Estimated by a model fitted to DFT

compound	space group	case	method	remark	result
baddeleyite-type HfO2	-	complex of cadmium substituting for hafnium and lanthanum replacing a hafnium atom	ML-estimated HSE06	shallow levels aren't counted	transition level above valence band (0/-1) 0.87 eV
Hf0.5Zr0.5O2 in hafnia's polar orthorhombic form, with Hf and Zr in alternate (001) planes	-	nearest-neighbor pair of Y at a Hf site and substitutional W on the Zr sublattice	ML-predicted HSE06	shallow levels aren't counted	energy of the +1/0 transition above the valence band top 3.28 eV
wurtzite ZnO	-	Ni_i defect paired with Nb on the Zn sublattice at nearest-neighbour distance	ML-predicted HSE06	shallow levels aren't counted	transition level above valence band (+1/0) 2.44 eV
BN	F-43m	W on B's site next to interstitial vanadium (V, which isn't a vacancy)	ML-predicted DFT-HSE06	shallow levels aren't counted	transition level above valence band (+1/0) 3.82 eV
zinc-blende AlAs	F-43m	S_As-Al_i pair	ML-predicted HSE06	shallow levels aren't counted	+2/+1 charge-state transition energy above the VBM 1.73 eV
monoclinic ZrO2	-	Nb_Zr-W_Zr pair	surrogate HSE06	shallow levels aren't counted	thermodynamic charge transition level (+1/0) from the valence band 3.78 eV
α-Al2O3	-	Te in place of one O atom paired with Zn replacing an Al atom	ML-estimated HSE06	shallow levels aren't counted	+4/+3 level relative to the VBM 0.54 eV
rutile SnO2	-	As substituting for Sn next to a Mn atom at an interstitial site	ML-predicted HSE06	shallow levels aren't counted	energy of the +5/+4 transition above the valence band top 0.29 eV
diamond cubic Si	Fd-3m	C atom at an interstitial site paired with a Li interstitial	ML-predicted HSE06	shallow levels aren't counted	0/-1 level, VBM-referenced 1.05 eV
rhombohedral LaAlO3	-	nearest-neighbour configuration of a single F interstitial and one Ca atom in place of a host Al atom	ML-HSE06	shallow levels aren't counted	ε(0/-2) − E_V 1.21 eV
Cu2O	Pn-3m	nearest-neighbour configuration of a single H interstitial and Fe at a site normally held by Cu	surrogate HSE06	shallow levels aren't counted	E(+1/0) − E_VBM 0.63 eV
4H-SiC	-	As_Si-Mn_i pair	ML-HSE06	shallow levels aren't counted	ε(+3/+2) referenced to the valence band edge 0.44 eV
rutile TiO2	P42/mnm	Mo atom occupying a Ti site paired with a H_i interstitial	ML-estimated HSE06	shallow levels aren't counted	+3/+2 ionization level above the VBM 2.35 eV
rock-salt MgO	-	complex of a Hf_Mg substitution and Sc in place of one Mg atom	ML-estimated HSE06	shallow levels aren't counted	ε(+3/+2) above the valence band maximum 4.76 eV
zinc-blende GaAs	-	complex of a S_As substitution and a Fe atom at an interstitial site	estimated HSE06	shallow levels aren't counted	+2/+1 level, VBM-referenced 0.32 eV
β-Si3N4	-	Si occupying one N site next to the Te-on-N substitution	ML-predicted HSE06	shallow levels aren't counted	+2/0 charge-state transition energy above the VBM 2.7 eV
zinc-blende GaP	-	Cl atom at an interstitial site beside Te on the P site	estimated HSE06	shallow levels aren't counted	thermodynamic charge transition level (+2/0) from the valence band 0.69 eV
HfSiO4	I41/amd	S in place of one O atom next to a Sn atom occupying a Si site	surrogate HSE06	shallow levels aren't counted	0/-2 thermodynamic level (from VBM) 5.53 eV
wurtzite AlN	P63mc	Ag on Al's site next to Zn on Al's site	ML-estimated HSE06	shallow levels aren't counted	transition level above valence band (-1/-2) 1.69 eV
wurtzite BeO	-	As occupying one O site next to a single I atom replacing O	ML-estimated HSE06	shallow levels aren't counted	transition level above valence band (+4/+3) 0.27 eV
C-type Sc2O3	-	nearest-neighbour pair of substitutional Sn on the Sc site and the O vacancy	ML-estimated HSE06	shallow levels aren't counted	ε(0/-1) − E_V 4.65 eV
α-quartz SiO2	-	P on the O sublattice paired with an interstitial F atom at nearest-neighbour distance	ML-HSE06	shallow levels aren't counted	transition level for +4/+2 relative to the VBM 0.39 eV
ZrSiO4	I41/amd	Fe in place of one Zr atom paired with substitutional La on the Zr sublattice	ML-HSE06	shallow levels aren't counted	E(-1/-2) − E_VBM 1.74 eV
cubic Y2O3	-	interstitial H next to a N_i interstitial	ML-estimated HSE06	shallow levels aren't counted	(-2/-4) level measured from the valence band maximum 4.8 eV